Surrogate-model predictions

| Compound | Method | Work of separation W_sep [J m⁻²] |
|---|---|---|
| Ti2GaC (0001)/Mo2B (211) stack | ML-r2SCAN+rVV10 | 5.17 |